Estimates, from a fitted model

# ML-estimated band gap [electron volts]
InSeBr (indium selenide bromide) is 2.49
Gd<sub>9</sub>Mg<sub>4</sub>Al<sub>7</sub>Se<sub>28</sub> is 2.37
Sr3InN3 is 1.22
Na<sub>2</sub>Sn<sub>2</sub>Hg<sub>3</sub>Se<sub>8</sub> is 1.81
Ge2HN3 [Cmc21] is 3.93
orthorhombic LaN<sub>2</sub> [Cmce] is 1.01
Mn<sub>0.03</sub>Co<sub>5.97</sub>Te<sub>3</sub>Br<sub>2</sub>O<sub>12</sub> is 2.82
trigonal Te<sub>0.8</sub>O<sub>0.2</sub> [P3<sub>1</sub>21] is 0.75